Machine-learning estimates, not calculations

the LaRh(010)/KTaO3(100) interface was studied in surrogate r2SCAN+rVV10 (remark: this method failed a lab check: work of separation), where its ideal work of separation (W_sep) equals 0.9 J m-2. P63cm GdInO3(11-20) on Pnma CuSbS2(001) was studied in surrogate r2SCAN+rVV10, where its ideal work of separation (W_sep) equals 0.9 J m-2. Within surrogate r2SCAN+rVV10, the PdGa(100)/TaAs2(20-1) interface is found to have an ideal work of separation (W_sep) of 1.8 J m-2. the SrTl(100)/Ti2O(01-11) interface was studied in surrogate r2SCAN+rVV10, where its ideal work of separation (W_sep) equals 1.9 J m-2. Within surrogate r2SCAN+rVV10, Cmmm Ta5B6(010) on Pm-3m PdCu3(110) is found to have an ideal work of separation (W_sep) of 3.8 J m-2. I4/mmm Th2N2Te(101) on I-42d AgInS2(110) was studied in surrogate r2SCAN+rVV10, where its ideal work of separation (W_sep) equals 0.9 J m-2. Within surrogate r2SCAN+rVV10, the MoSi2(001)/YF3(010) interface (remark: this method failed a lab check: work of separation) is found to have an ideal work of separation (W_sep) of 0.4 J m-2. Within surrogate r2SCAN+rVV10, the LaMg3(100)/KLaO2(0001) interface (remark: this method failed a lab check: work of separation) is found to have an ideal work of separation (W_sep) of 0.2 J m-2. Within surrogate r2SCAN+rVV10, Pa-3 PdAs2(100) on Pnma PtSi(100) is found to have an ideal work of separation (W_sep) of 2.1 J m-2. Within surrogate r2SCAN+rVV10, the Ir3Ge7(110)/ZrH2(101) interface is found to have an ideal work of separation (W_sep) of 2.1 J m-2. the In(101)/Zr3O(11-23) interface was studied in surrogate r2SCAN+rVV10, where its ideal work of separation (W_sep) equals 2.6 J m-2. the Ba3In2O6(001)/RbHoS2(0001) interface was studied in surrogate r2SCAN+rVV10, where its ideal work of separation (W_sep) equals 0.2 J m-2. the Nb3Si2(100)/TmTl(100) interface was studied in surrogate r2SCAN+rVV10, where its ideal work of separation (W_sep) equals 3.1 J m-2. Within surrogate r2SCAN+rVV10, the TaAs(001)/BaTiF6(10-10) interface (remark: this method failed a lab check: work of separation) is found to have an ideal work of separation (W_sep) of 0.8 J m-2. the RbSmS2(0001)/CaMg2Sb2(10-11) interface was studied in surrogate r2SCAN+rVV10, where its ideal work of separation (W_sep) equals 0.2 J m-2. the Sm(0001)/SrCuAs(0001) interface was studied in surrogate r2SCAN+rVV10 (remark: this method failed a lab check: work of separation), where its ideal work of separation (W_sep) equals 1 J m-2.